Estimated by a model fitted to DFT

Calculations on PdSi (111) covered by Ni (111) with ML-r2SCAN+rVV10 (remark: this method has passed no lab check, and failed one on pairs that react) yield an interfacial work of separation of 3.61 J m-2.
With ML-r2SCAN+rVV10, we obtain for P-3m1 Ag2F(10-10) on Pm-3m TiRu(110) an interfacial work of separation of 3.01 J m-2.
Calculations on orthorhombic HfSi2 (010) grown on orthorhombic CaZrO3 (010) with ML-r2SCAN+rVV10 (remark: this method failed a lab check: work of separation) yield an interfacial work of separation of 1.57 J m-2.
Calculations on P3221 SiO2(01-11) on Fm-3m Rb2O(110) with ML-r2SCAN+rVV10 yield an interfacial work of separation of 2.58 J m-2.
With ML-r2SCAN+rVV10, we obtain for cubic LaRh2 (111) grown on cubic NaCl (100) (remark: this method failed a lab check: work of separation) an interfacial work of separation of 0.51 J m-2.
With ML-r2SCAN+rVV10, we obtain for Fm-3m Co2FeSi(100) on Cmc21 Bi2GeO5(110) (remark: this method failed a lab check: work of separation) an interfacial work of separation of 1.85 J m-2.
With ML-r2SCAN+rVV10, we obtain for Fm-3m Al(100) on Fm-3m Rb2S(111) (remark: this method failed a lab check: work of separation) an interfacial work of separation of 0.26 J m-2.
With ML-r2SCAN+rVV10, we obtain for hexagonal Pt2B (0001) grown on cubic K2SiF6 (111) (remark: this method failed a lab check: work of separation) an interfacial work of separation of 0.34 J m-2.
Calculations on tetragonal CuGaSe2 (101) grown on orthorhombic LaLuO3 (001) with ML-r2SCAN+rVV10 yield an interfacial work of separation of 1.24 J m-2.
With ML-r2SCAN+rVV10, we obtain for rhombohedral Ni3Se2 (10-11) grown on tetragonal Hf3Te2 (001) an interfacial work of separation of 0.41 J m-2.
With ML-r2SCAN+rVV10, we obtain for Cmcm NbB(010) on Cmc21 Si2N2O(110) (remark: this method failed a lab check: work of separation) an interfacial work of separation of 2.91 J m-2.
With ML-r2SCAN+rVV10, we obtain for P-3m1 Ta2C(01-11) on Fm-3m Al(110) an interfacial work of separation of 3.13 J m-2.
With ML-r2SCAN+rVV10, we obtain for rhombohedral GeTe (11-20) grown on tetragonal CaCrO4 (101) an interfacial work of separation of 0.36 J m-2.
With ML-r2SCAN+rVV10, we obtain for TiSi2 (001) [Cmcm] grown on tetragonal NdSF (001) (remark: this method failed a lab check: work of separation) an interfacial work of separation of 0.95 J m-2.
Calculations on cubic K2SnCl6 (110) grown on rhombohedral InSe (0001) with ML-r2SCAN+rVV10 yield an interfacial work of separation of 0.14 J m-2.
Calculations on tetragonal SrGa4 (101) grown on rhombohedral Bi (0001) with ML-r2SCAN+rVV10 yield an interfacial work of separation of 0.76 J m-2.
Calculations on hexagonal Tl (0001) grown on cubic KMnF3 (100) with ML-r2SCAN+rVV10 (remark: this method failed a lab check: work of separation) yield an interfacial work of separation of 0.51 J m-2.
With ML-r2SCAN+rVV10, we obtain for cubic NdSb (100) grown on hexagonal Ti2GaN (10-11) an interfacial work of separation of 1.5 J m-2.
With ML-r2SCAN+rVV10, we obtain for TiSi2 (021) [Cmcm] grown on cubic HgF2 (111) (remark: this method failed a lab check: work of separation) an interfacial work of separation of 2.58 J m-2.
Calculations on P-62m CaAgP(10-10) on P21/c GeS2(001) with ML-r2SCAN+rVV10 yield an interfacial work of separation of 0.69 J m-2.
Calculations on orthorhombic BiInO3 (010) grown on cubic BaZrO3 (110) with ML-r2SCAN+rVV10 yield an interfacial work of separation of 2.58 J m-2.
Calculations on tetragonal WSi2 (101) grown on cubic ZnS (110) with ML-r2SCAN+rVV10 (remark: this method failed a lab check: work of separation) yield an interfacial work of separation of 1.23 J m-2.
With ML-r2SCAN+rVV10, we obtain for tetragonal MgGeAs2 (001) grown on orthorhombic In4Se3 (010) an interfacial work of separation of 0.49 J m-2.
With ML-r2SCAN+rVV10, we obtain for cubic NbRh3 (110) grown on orthorhombic CoGe2 (111) an interfacial work of separation of 3.87 J m-2.
With ML-r2SCAN+rVV10, we obtain for rhombohedral ZnPtF6 (12-32) grown on trigonal CaMg2Bi2 (0001) an interfacial work of separation of 1.97 J m-2.
Calculations on monoclinic MoO2 (10-1) grown on hexagonal Zr (0001) with ML-r2SCAN+rVV10 yield an interfacial work of separation of 3.86 J m-2.
Calculations on hexagonal Ti2GaC (0001) grown on rhombohedral LaAlO3 (11-20) with ML-r2SCAN+rVV10 (remark: this method failed a lab check: work of separation) yield an interfacial work of separation of 2.51 J m-2.
With ML-r2SCAN+rVV10, we obtain for cubic V3Sn (110) grown on cubic Si (111) (remark: this method failed a lab check: work of separation) an interfacial work of separation of 5.16 J m-2.
Calculations on orthorhombic WP2 (010) grown on SiO2 (001) [I-42d] with ML-r2SCAN+rVV10 (remark: this method failed a lab check: work of separation) yield an interfacial work of separation of 1.28 J m-2.
Calculations on hexagonal Ru7B3 (10-10) grown on hexagonal WSe2 (0001) with ML-r2SCAN+rVV10 (remark: this method failed a lab check: work of separation) yield an interfacial work of separation of 1.23 J m-2.
Calculations on cubic Pt (111) grown on hexagonal ZrB2 (11-20) with ML-r2SCAN+rVV10 yield an interfacial work of separation of 5.25 J m-2.
With ML-r2SCAN+rVV10, we obtain for Pnma TcP3(100) on P2/c MgWO4(010) an interfacial work of separation of 0.35 J m-2.